ML estimates

We ran ML-DFT-HSE06 on the tellurium self-interstitial (Te(i)) in RaPdTeO6 (space group P312, #149) (remark: further charges may be stable) and found that its (+1/0) charge transition level above the VBM is 2.20 eV.
We ran ML-DFT-HSE06 on a chlorine-on-selenium substitution (Cl(Se)) in GeAsSe (space group Pnna, #52) (remark: further charges may be stable) and found that its (+1/0) charge transition level above the VBM is 1.57 eV.
We ran ML-DFT-HSE06 on an aluminum-on-silicon substitution (Al(Si)) in Ti3Si7O20 (space group Cmmm, #65) (remark: further charges may be stable) and found that its (+1/0) charge transition level above the VBM is 0.05 eV.
When a gallium-on-arsenic substitution (Ga(As)) in silicon diarsenide (space group Pbam, #55) is calculated with ML-r2SCAN+rVV10 with HSE06 band edges (remark: further charges may be stable), the (+1/0) charge transition level above the VBM is 0.08 eV.